{"compound": "Zr4Nb2C3Sb3", "space_group": "C2/c, monoclinic", "method": "ML-DFT-r2SCAN", "unscreened plasma frequency [eV]": 3.34}